Machine-learning estimates, not calculations

Compound & Space group & System & Method & Remark & Result \\
\hline
monoclinic ZrO$_{2}$ & P2$_{1}$/c & complex formed by an arsenic dopant on an oxygen site and a vacant oxygen site & ML-estimated HSE06 & shallow levels aren't counted & acceptor ionization energy (-/0) 4.44 eV \\
monoclinic HfO$_{2}$ & P2$_{1}$/c & complex formed by a beryllium dopant on a hafnium site and a niobium dopant on a hafnium site & estimated HSE06 & shallow levels aren't counted & E(3-/2-) - E$_{VBM}$ 4.96 eV \\
theta-Al$_{2}$O$_{3}$ & C2/m & complex formed by a calcium dopant on an aluminum site and a vacant oxygen site & ML-HSE06 & shallow levels aren't counted & E(-/+) - E$_{VBM}$ 4.06 eV \\
aluminum nitride AlN & - & complex formed by an yttrium dopant on an aluminum site and an interstitial chromium atom & ML-estimated HSE06 & shallow levels aren't counted & E(0/+) - E$_{VBM}$ 3.77 eV \\
α-quartz SiO2 & P3221 & Te on O's site next to interstitial Fe & ML-estimated HSE06 & shallow levels aren't counted & acceptor ionization energy (-/0) 7.38 eV \\
4H-SiC & P6$_{3}$mc & complex formed by a vanadium dopant on a silicon site and an interstitial copper atom & surrogate HSE06 & shallow levels aren't counted & E(+/2+) - E$_{VBM}$ 0.59 eV \\
bixbyite In$_{2}$O$_{3}$ & - & complex formed by a boron dopant on an indium site and a nitrogen dopant on an oxygen site & ML-predicted HSE06 & shallow levels aren't counted & E(0/+) - E$_{VBM}$ 2.15 eV \\
zinc oxide ZnO & - & complex formed by a potassium dopant on a zinc site and a tantalum dopant on a zinc site & ML-estimated HSE06 & shallow levels aren't counted & E(+/2+) - E$_{VBM}$ 2.19 eV \\
beta-Si3N4 & P63/m & O on N's site next to interstitial Li & ML-HSE06 & shallow levels aren't counted & E(2-/0) - E$_{VBM}$ 4.43 eV \\
diamond cubic Si & Fd-3m & Al on Si's site next to Cd on Si's site & estimated HSE06 & shallow levels aren't counted & E(0/+) - E$_{VBM}$ 0.11 eV \\
gallium nitride GaN & - & complex formed by a fluorine dopant on a nitrogen site and the nitrogen self-interstitial & estimated HSE06 & shallow levels aren't counted & E(-/+) - E$_{VBM}$ 3.08 eV \\